Surrogate-model predictions for real and hypothetical materials (not calculations):

At the ML-r²SCAN+rVV10 with HSE06 band edges level, ThCeS4(001) [P21] [ferroelectric hafnia (100)]/BaTiO3(100) [P4mm] shows a barrier height for holes going from ThCeS4 to BaTiO3 of 1.99 eV.